Surrogate-model predictions

## tungstenite (WS$_2$) in P6$_3$/mmc, C interstitial defect next to W-site Ti
ML-predicted DFT-HSE06 results
pairing energy (neutral defects, positive if bound): 3.02 eV